formula & space group & case & theory & remark & result \\
\hline
monolayer GaTe on PdBi2 & - & - & ML-r²SCAN+rVV10 & - & unrelaxed work of adhesion 0.27 J m⁻² \\
NaN·2H2O & P21/c & - & ML-r²SCAN+rVV10 & without LO-TO splitting & maximum zone-center phonon frequency (no LO-TO splitting) 3701 1/cm \\
ordered Cd₀.₇₅Zn₀.₂₅Se & P4₂/mnm, #136 & - & ML-r2SCAN & - & predicted bandgap 1.26 eV \\
YSc₃Se₅S₇ & P-1, #2 & Sc self-interstitial, Δμ at the growth limit of lowest defect ΔH_f & ML-r²SCAN+rVV10 with HSE06 band edges & further charges may be stable & formation energy for E_F in the middle of the band gap 2.33 eV \\
Mg₂Cu₃Al & P6₃/mmc, #194 & - & ML-r2SCAN & - & formation energy from the elements -0.22 eV atom⁻¹ \\
a-SiO₂/a-HfO₂ (oxide layer: 75% Lu + 25% Tc) & - & - & ML-r2SCAN & a learned potential made the glass; this method failed a lab check; the HfO2 is largely crystalline & change in threshold voltage -0.218 V \\
Al₃BN₄ & Pmn2₁, #31 & - & ML-HSE06 & - & formation energy from the elements -1.32 eV atom⁻¹ \\
U₃P₅Te & Pmmn, #59 & (001)-oriented surface & ML-RPBE & - & Cl adsorption energy (RPBE) -0.55 eV \\
Ta₃Ti₃Co₇S₆O₄₂ & R32, #155 & - & ML-HSE06 & - & electronic part of the relative permittivity (ε_el) 3.73 \\
Cd₂Al₂Te₂S₃ & P-3m1, #164 & T/K = 300 & ML-r²SCAN+rVV10 & - & lattice contribution to thermal conductivity in the isotopically pure limit 2.09 W/(m K) \\
TiV₂Pd₂ & I4/mmm, #139 & (105)-oriented surface & ML-PBEsol & - & surface energy per unit area 2.21 J m⁻² \\
Fe₂GaSiO₆ & P2₁, #4 & - & ML-r²SCAN+U & - & average electron effective mass 17.7 mₑ \\
Sc₀.₈Zr₀.₂O₁.₆ in contact with GaAs & - & - & ML-r²SCAN with hybrid band edges & a learned potential made the glass; this method failed a lab check & conduction band offset (CBO, barrier for electrons) 1.89 eV \\
AuAlTe₂ & Ibam, #72 & Si substituting for Al & ML-r²SCAN+rVV10 with HSE06 band edges & further charges may be stable & trap level E_t − E_v (+1/0) 1.27 eV \\
Zr₆In₅Al & Immm, #71 & - & ML-r2SCAN & - & ω_p 4.48 eV \\
Li₃GaAs₂ & P31c, #159 & Ce substituting for Ga, Δμ at the growth limit of lowest defect ΔH_f & ML-r²SCAN+rVV10 with HSE06 band edges & further charges may be stable & formation energy for E_F in the middle of the band gap 2.12 eV \\
Cu3(As2O7)2 & P21/c & - & ML-r2SCAN & - & shear modulus μ 32.5 GPa \\
V₂Ni₉Pt & P4/mmm, #123 & - & ML-r2SCAN & - & ω_p 2.65 eV \\
ordered Al₀.₅In₀.₅Sb₀.₅As₀.₅ & P-4m2, #115 & (112)-oriented surface & ML-RPBE & - & C adsorption energy (RPBE) 4.03 eV \\
Mn₂O(SmO₃) & P2₁/c, #14 & (11-1)-oriented surface, from the bulk band edges & ML-r²SCAN+U & 4f levels left out & valence band maximum below the vacuum level 4.50 eV \\
cubic SrMg (100) on top of hexagonal ZnO (10-10) & - & - & ML-r²SCAN+rVV10 & this method failed a lab check & work per unit area to separate the interface into two free surfaces 2.14 J m⁻² \\
Na₂ZrO₄ & P4₁22, #91 & - & ML-r2SCAN & - & isotopically pure average lattice thermal conductivity at 300 K (r2SCAN, BTE) 2.95 W/(m K) \\
monolayer ZrSe2 on Re(0001) & - & - & ML-r²SCAN+rVV10 & - & unrelaxed work of adhesion 1.47 J m⁻² \\
ordered Rb₀.₅Li₀.₅C & P4/nmm, #129 & - & ML-r2SCAN & - & predicted bandgap 3.77 eV \\